Surrogate-model predictions for real and hypothetical materials (not simulated directly):

Q: What does ML-r²SCAN+rVV10 give for a-SnO2–B2O3–SiO2 (63.5 mol% SnO2, 19.8 mol% B2O3, 16.8 mol% SiO2) (remark: a learned potential made the glass)?
A: The material density is 4.68 g/cm³.

Task: estimate the ML-r²SCAN+rVV10 result for a-SnO2–Ga2O3–ZnO–SiO2 (50 mol% SnO2, 22 mol% Ga2O3, 14.6 mol% ZnO, 13.4 mol% SiO2) (remark: a learned potential made the glass).
Answer: material density 5.60 g/cm³

Q: What does ML-r²SCAN give for a-Ni33Zr13P54 (at.%) (remark: a learned potential made the glass)?
A: The material density is 5.40 g/cm³.

Q: What does ML-r²SCAN+rVV10 give for a-Si52As14Sb34 (at.%) (remark: a learned potential made the glass)?
A: The material density is 4.44 g/cm³.

Task: estimate the ML-r²SCAN+rVV10 result for a-SnO2–ZnO–In2O3–Ga2O3 (57.6 mol% SnO2, 29.4 mol% ZnO, 9 mol% In2O3, 4 mol% Ga2O3) (remark: a learned potential made the glass).
Answer: material density 6.40 g/cm³

Task: estimate the ML-r²SCAN+rVV10 result for a-TiO2–TeO2–Al2O3 (60.5 mol% TiO2, 36.9 mol% TeO2, 2.6 mol% Al2O3) (remark: a learned potential made the glass).
Answer: material density 4.52 g/cm³

Q: What does ML-r²SCAN give for Co70Mg13B17 metallic glass (at.%) (remark: a learned potential made the glass)?
A: The material density is 7.09 g/cm³.

Task: estimate the ML-r²SCAN+rVV10 result for amorphous Ta59Zr33Hf8 oxide (remark: a learned potential made the glass).
Answer: material density 7.21 g/cm³

Task: estimate the ML-r²SCAN+rVV10 result for a-Al2O3–Na2O–SiO2 (50.8 mol% Al2O3, 15.8 mol% Na2O, 33.3 mol% SiO2) (remark: a learned potential made the glass).
Answer: material density 2.70 g/cm³

Task: estimate the ML-r²SCAN+rVV10 result for a-Nb2O5–SiO2–Y2O3 (59.8 mol% Nb2O5, 36.1 mol% SiO2, 4.1 mol% Y2O3) (remark: a learned potential made the glass).
Answer: material density 3.83 g/cm³

Task: estimate the ML-r²SCAN+rVV10 result for a-HfO2–ZrO2–Al2O3–SiO2 (47.6 mol% HfO2, 31.4 mol% ZrO2, 8.1 mol% Al2O3, 13 mol% SiO2) (remark: a learned potential made the glass).
Answer: material density 6.66 g/cm³

Task: estimate the ML-r²SCAN+rVV10 result for amorphous Li48Si12Se25S15 (remark: a learned potential made the glass).
Answer: material density 3.21 g/cm³